Q: What does ML-r²SCAN+rVV10 with HSE06 band edges give for F-43m CdTe(110) on P63mc GaN(10-10)?
A: The valence-band edge of CdTe above that of GaN is 1.10 eV.

Q: What does ML-r²SCAN on a learned potential's paths give for La_i diffusion in AsLaP2Si [Pna21] (ion charge: 2, path: the easiest)?
A: The migration barrier is 1.00 eV.

Task: estimate the ML-r²SCAN result for AlCo2Fe4Nb [Amm2].
Answer: shear modulus of elasticity 78 GPa

Q: What does an ML model of a dielectric-dependent hybrid+SOC give for a Ba0.5Pb0.5Zr0.5Hf0.5O3/KNbO3 heterostructure, pseudomorphic on Sr0.5Pb0.5SnO3(001) (remark: this method failed a lab check)?
A: The conduction-band edge of KNbO3 above that of Ba0.5Pb0.5Zr0.5Hf0.5O3 is -1.78 eV.

Task: estimate the ML-r²SCAN+rVV10 result for amorphous 73.4CaO-26.6B2O3 (mol%) (remark: a learned potential made the glass).
Answer: per-atom formation energy -3.06 eV/atom

Q: What does ML-r²SCAN give for a BrHo3O8Si2(010) slab [Pnma] (from the bulk band edges) (remark: 4f levels left out)?
A: The ionization energy is 7.36 eV.

Q: What does ML-r²SCAN give for HfMg3O5 [Cmcm] (remark: without LO-TO splitting)?
A: The highest-frequency Γ mode without LO–TO splitting is 750 cm⁻¹.

Task: estimate the ML-r²SCAN result for amorphous 83.7SiO2-9.9Al2O3-6.4Y2O3 (mol%) (remark: a learned potential made the glass).
Answer: ΔE_form -3.03 eV/atom

Q: What does ML-r²SCAN+U give for In11O48VW12 [Cmmm] (remark: without LO-TO splitting)?
A: The highest-frequency Γ mode without LO–TO splitting is 852 cm⁻¹.

Task: estimate the ML-r²SCAN result for CrIrSiV [F-43m].
Answer: predicted energy band gap 0.00 eV

Q: What does ML-r²SCAN+rVV10 give for the LaOCl(001) [P4/nmm]/ScAl3C3(10-14) [P63/mmc] interface (remark: this method failed a lab check)?
A: The work of separation is 0.61 J/m2.

Task: estimate the ML-r²SCAN+rVV10 result for monolayer TiS3 on Ti3C2Cl2.
Answer: work per unit area to rigidly separate the interface 0.28 J/m2

Task: estimate the ML-r²SCAN+rVV10 result for an As3Ba5F(10-10) slab [P63/mcm].
Answer: γ_surf 0.72 J/m2

Task: estimate the ML-r²SCAN result for an AlFe8(101) slab [I4/mmm].
Answer: WF 4.03 eV

Q: What does ML-r²SCAN+rVV10 with HSE06 band edges give for LaSn3(110) [Pm-3m] on top of BaMg2As2(10-11) [P-3m1] (remark: this method failed a lab check)?
A: The n-type SBH is 0.52 eV.

Task: estimate the ML-r²SCAN, quasi-harmonic to first order result for Be2Ir [I41/amd].
Answer: direction-averaged linear expansion coefficient αL(300 K) computed with the r2SCAN functional 7.3 ×10⁻⁶ K⁻¹